Machine-learning estimates, not calculations

When Fm-3m YH2(111) on P63/mmc CaIn2P2(0001) is calculated with ML-r2SCAN+rVV10 (remark: this method failed a lab check: work of separation), the ideal work of separation is 1.51 J/m2.
We ran ML-r2SCAN+rVV10 on Pm-3m CuAu3(100) on Pnma Ir3Si4(100) and found that its ideal work of separation is 2.95 J/m2.
We ran ML-r2SCAN+rVV10 on P63/mmc AuSn(0001) on Pnma Ni2Ge(001) and found that its ideal work of separation is 2.84 J/m2.
When Pnma Ni3B(010) on Fm-3m TbAs(100) is calculated with ML-r2SCAN+rVV10, the ideal work of separation is 2.9 J/m2.
When a film of TaB (010) (Cmcm) on NbAs2 (20-1) (C2/m) is calculated with ML-r2SCAN+rVV10, the ideal work of separation is 3.86 J/m2.
When R-3c Zr3O(10-11) on P63/m Nb3Te4(10-10) is calculated with ML-r2SCAN+rVV10, the ideal work of separation is 1.83 J/m2.
We ran ML-r2SCAN+rVV10 on Pmmn Cu3Al(021) on P42/nmc Nb4O5(101) and found that its ideal work of separation is 1.91 J/m2.
We ran ML-r2SCAN+rVV10 on a film of Li (110) (Im-3m) on Ta5Si3 (101) (I4/mcm) and found that its ideal work of separation is 2.17 J/m2.
When a film of TaNi2 (001) (I4/mmm) on CsS (101) (Immm) is calculated with ML-r2SCAN+rVV10 (remark: this method failed a lab check: work of separation), the ideal work of separation is 2.21 J/m2.
When a film of BaSrTi2O6 (100) (I4mm) [perovskite (110)] on Mg2NF (101) (I4_1/amd) is calculated with ML-r2SCAN+rVV10, the ideal work of separation is 1.21 J/m2.
When a film of W (110) on MoO2 (010) (tugarinovite structure) is calculated with ML-r2SCAN+rVV10 (remark: this method has passed no lab check, and failed one on pairs that react), the ideal work of separation is 3.26 J/m2.
We ran ML-r2SCAN+rVV10 on Fd-3m Lu2Ti2O7(100) on I4/mmm Sr4As2O(001) and found that its ideal work of separation is 0.93 J/m2.
We ran ML-r2SCAN+rVV10 on F-43m ScPtSb(100) on I-42d AgInTe2(001) and found that its ideal work of separation is 1.42 J/m2.
When Fm-3m NaCl(100) on I41/amd ScPO4(110) is calculated with ML-r2SCAN+rVV10, the ideal work of separation is 0.31 J/m2.
When P63/mmc LiO(0001) on P63mc BeO(0001)B is calculated with ML-r2SCAN+rVV10, the ideal work of separation is 1.64 J/m2.
When a film of LiGa (111) (Fd-3m) on NbN (100) (Fm-3m) is calculated with ML-r2SCAN+rVV10, the ideal work of separation is 1.45 J/m2.